Approximate values from a learned model for possibly hypothetical materials (not calculations).

With ML-DFT-r2SCAN, we obtain for Sr$_{2}$Ca$_{2}$YCo (I-4m2, no. 119) an intrinsic resistivity at 300 K of 41.3 μΩ cm.
Calculations on BaAgGa (P2$_{1}$3, no. 198) with ML-DFT-r2SCAN yield an intrinsic resistivity at 300 K of 75 μΩ cm.
With ML-DFT-r2SCAN, we obtain for Nb$_{4}$GaFe$_{15}$Si$_{9}$S$_{5}$ (Cmm2, no. 35) an intrinsic resistivity at 300 K of 97 μΩ cm.
Calculations on CuAg (Pnma, no. 62) with ML-DFT-r2SCAN yield an intrinsic resistivity at 300 K of 2.53 μΩ cm.
Calculations on In3Bi2Au2 (C2/m) with ML-DFT-r2SCAN yield an intrinsic resistivity at 300 K of 34.2 μΩ cm.
With ML-DFT-r2SCAN, we obtain for ScPtMg$_{2}$ (Pmmn, no. 59) an intrinsic resistivity at 300 K of 24.9 μΩ cm.
With ML-DFT-PBEsol, we obtain for TbCr$_{6}$Ge$_{6}$ (P6/mmm, no. 191) an intrinsic resistivity at 300 K of 89 μΩ cm.
Calculations on W$_{3}$Pb (Pmmn, no. 59) with ML-DFT-PBEsol yield an intrinsic resistivity at 300 K of 23.6 μΩ cm.
Calculations on MnCoNi$_{2}$Ge$_{2}$ (R3m, no. 160) with ML-DFT-r2SCAN yield an intrinsic resistivity at 300 K of 18.8 μΩ cm.
Calculations on TaNb$_{9}$V$_{3}$Au$_{2}$ (C2/m, no. 12) with ML-PBEsol+SOC yield an intrinsic resistivity at 300 K of 90 μΩ cm.
Calculations on EuPd$_{5}$ (P6/mmm, no. 191) with ML-DFT-r2SCAN yield an intrinsic resistivity at 300 K of 23.6 μΩ cm.
Calculations on La3PbGe (Pm-3m) with ML-DFT-r2SCAN yield an intrinsic resistivity at 300 K of 104 μΩ cm.